Estimated by a model fitted to DFT

ML-estimated HSE06 run on alpha-Al2O3 in R-3c, Cl on O's site next to interstitial Mn finished: defect-pair binding energy for Cl_O(+1) + Mn_i(-1) → Cl_O–Mn_i(0) = 1.07 eV
ML-HSE06 run on rock-salt MgO, complex of hafnium substituting for magnesium and a hydrogen atom at an interstitial site finished: binding energy (positive if they attract) (Hf_Mg(+2) + H_i(+1) → Hf_Mg–H_i(+3)) = -0.85 eV
surrogate HSE06 run on hexagonal La2O3, C substituting for O next to the C-on-O substitution finished: neutral-state association energy = 3.75 eV
ML-HSE06 run on cubic Sc2O3, vacant O site paired with Mg on the Sc sublattice at nearest-neighbour distance finished: binding energy evaluated at the conduction band's bottom = -0.24 eV
estimated HSE06 run on monoclinic HfO2 in P21/c, Cd substituting for Hf adjacent to the H interstitial finished: binding energy (positive if they attract) (Cd_Hf(-2) + H_i(-1) → Cd_Hf–H_i(-3)) = -0.19 eV
ML-predicted HSE06 run on wurtzite GaN, Mn on Ga's site next to Mn on Ga's site finished: binding energy (positive if they attract) (Fermi level at mid-gap) = 0.56 eV
ML-predicted HSE06 run on HfZrO4 in Pc, single Si atom replacing Zr and Be on the Zr sublattice side by side, an ordered alloy finished: complex binding energy, Be_Zr(0) + Si_Zr(0) → Be_Zr–Si_Zr(0) = 1.23 eV
ML-predicted HSE06 run on BN in F-43m, Cd on the B sublattice paired with substitutional Ge on the B site at nearest-neighbour distance finished: binding energy when E_F lies at the conduction band's bottom = 0 eV
estimated HSE06 run on wurtzite AlN in P63mc, Mn in place of one Al atom next to substitutional Ti on the Al sublattice finished: binding energy in the neutral charge state = 2.04 eV
ML-HSE06 run on fluorite CaF2, first-neighbour pair formed by a single O atom replacing F and S at a site normally held by F finished: binding energy in the neutral charge state = 1.79 eV
ML-HSE06 run on monoclinic Ga2O3, Na on Ga's site next to Sn on Ga's site finished: neutral complex dissociation energy = 3.57 eV
ML-predicted HSE06 run on 2H-WSe2 in P63/mmc, C_W-Nb_W pair finished: pair binding energy for a Fermi level at mid-gap = 0.05 eV